Properties predicted by machine learning for materials that may not exist (not calculations).

ML-DFT (r2SCAN) run on Ca2VO4I (Pbcm) finished: heat of formation = -2.90 eV per atom